Estimates, from a fitted model

# ML-estimated transverse acoustic velocity [km/s]; ML-estimated highest optical phonon frequency [cm-1]; ML-estimated volume per atom [Å³]
silver potassium bromide AgK2Br3 [R-3], 1.50 136 32
cesium vanadium rubidium selenide Cs2VRbSe4, 1.26 365 37
barium silver mercury antimonide BaAg3Hg2Sb3, 1.58 150 26
Ca2.99Mg0.01Fe1.8Al0.2Si3O12, 4.83 965 10.9
YAsIr, 2.41 240 18.8
europium cobalt silicide EuCoSi, 2.34 367 19.5
Mg2Ge0.44Sn0.55Bi0.01, 3.23 249 24
indium gold oxide InAuO2, 2.04 639 14.6
ScCoSb, 2.89 268 18.1
strontium scandium manganese oxide Sr5Sc8Mn4O21, 3.95 686 12.6
Ge3B2Ni3O12, 3.99 1117 9.7
Cu2.85Ag0.15SbSe4, 1.97 220 23
Hf2Te4As4Ir, 2.22 254 24
YAsPt, 2.29 206 19.9
Al-Ce-Ru compound AlCeRu, 2.19 346 19.8
RbLa(FeAs)4, 2.41 291 20